formula, theory, remark, hole barrier from the first layer into the second [eV]
"InAlAs (87.5% In)–In0.25Al0.375Ga0.375As heterointerface, strained to GaAs (001)", ML-HSE06+SOC, this method failed a lab check, 0.33
"AlGaAs (56.25% Al)–AlGaAs (12.5% Al) heterointerface, strained to CdS0.3125Se0.6875 (110)", ML-HSE06+SOC, this method failed a lab check, -0.23
GaAs/In0.375Al0.25Ga0.375As0.125P0.875 on GaAs(001), ML-HSE06+SOC, this method failed a lab check, 0.52
In0.4375Al0.5625As/Al0.75Ga0.25As on GaAs(001), ML-HSE06+SOC, this method failed a lab check, 0.26
"InAs–Al0.5625Ga0.4375As0.4375Sb0.5625 heterointerface, strained to GaSb (001)", ML-HSE06+SOC, this method failed a lab check, -0.24
"HgCdTe (68.75% Hg)–CdMgTe (87.5% Cd) heterointerface, strained to CdTe (110)", ML-HSE06+SOC, this method failed a lab check, 0.42
"InAlAs (50% In)–In0.875Ga0.125As0.6875P0.3125 heterointerface, strained to GaAs (001)", ML-HSE06+SOC, this method failed a lab check, -0.24
"InGaP (31.25% In)–Ge heterointerface, strained to MgS0.9375Te0.0625 (110)", ML-HSE06+SOC, this method failed a lab check, -0.99
"InGaAs (50% In)–GaPSb (93.75% Sb) heterointerface, strained to CdSe0.75Te0.25 (110)", ML-HSE06+SOC, this method failed a lab check, -0.43
"In0.1875Ga0.8125P0.8125Sb0.1875–In0.3125Ga0.6875As0.6875P0.3125 heterointerface, strained to GaAs (001)", ML-HSE06+SOC, this method failed a lab check, 0.00
"GaAsSb (87.5% Sb)–GaAsP (68.75% P) heterointerface, strained to GaAs (001)", ML-HSE06+SOC, this method failed a lab check, 1.20
Al0.375Ga0.625P0.0625Sb0.9375/In0.5Ga0.5P on InP(001), ML-HSE06+SOC, this method failed a lab check, 0.88